Estimates for ideal, clean interfaces

* Be(0001) on top of rhombohedral MoB2-structured MoB2(01−12): ML-estimated r2SCAN+rVV10 (remark: this method has passed no lab check, and failed one on pairs that react) work of separation 3.3 J m⁻²